Predictions of a model fitted to DFT for materials that may not exist (not first-principles results)

ML-RPBE run on RhPt6Sn [P4/mmm], (101) surface finished: RPBE adsorption energy of H = -0.4 eV
ML-RPBE run on monoclinic Pd4O3 (10-1) [P2/m] finished: RPBE adsorption energy of H = -0.7 eV
an ML model of the study of adsorption in HSE06+D4 (starting from r²SCAN's structures) run on BaIr4B4 [P42/n], (001) surface finished: E_ads(S) from HSE06+D4 = -2.3 eV
ML-RPBE run on monoclinic PdVSe2 (001) [C2/m] finished: ΔE_CH3* (RPBE) = 1.1 eV